Machine-learning estimates, not calculations

Formula, Theory, Remark, Result
film of monoclinic hafnium tritelluride (001) on tetragonal Rb2HgO2(101), ML-predicted r2SCAN+rVV10, this method failed a lab check: work of separation, separation work 0.26 J/m2
film of hexagonal molybdenum diselenide (0001) on orthorhombic palladium tetrafluoride (100), ML-predicted r2SCAN+rVV10, -, separation work 0.82 J/m2
Au(001) on Mo2B(101) (CuAl2 structure), ML-predicted r2SCAN+rVV10, "this method has passed no lab check, and failed one on pairs that react", ideal work of separation (W_sep) 3.44 J/m2
zirconium disilicide (001)–cerium(111) interface, ML-predicted r2SCAN+rVV10, "this method has passed no lab check, and failed one on pairs that react", ideal work of separation (W_sep) 2.8 J/m2
film of trigonal Ge2As2Te5(0001) on rock-salt lithium fluoride (100), ML-predicted r2SCAN+rVV10, -, separation work 0.23 J/m2
film of tetragonal titanium trialuminide (112) on tetragonal Ta5Ge3(101), ML-predicted r2SCAN+rVV10, -, separation work 3.35 J/m2
Fm-3m TiC(100) on Fm-3m PtIn2(110), ML-predicted r2SCAN+rVV10, -, separation work 1.72 J/m2
film of fcc gold(110) on scheelite-type SrZnF4(101), ML-predicted r2SCAN+rVV10, this method failed a lab check: work of separation, separation work 0.62 J/m2